# Properties predicted by machine learning for known or invented materials

Q: What does an ML model of an optimally tuned hybrid with spin-orbit coupling give for BaSr3Zn12O16 (space group P4mm)?
A: The predicted electronic band gap is 3.4 eV.

Q: What does ML-HSE06 give for PtCu₂K₃Br₉ (space group P3̄m1)?
A: The predicted electronic band gap is 0.2 eV.

Q: What does ML-HSE06 give for UCe₂Gd₂O₁₀ (space group R3̄m)?
A: The predicted electronic band gap is 3.0 eV.

Task: estimate the ML-HSE06 result for Ru₂BaP₂ (space group I4/mmm).
Answer: predicted electronic band gap 0.0 eV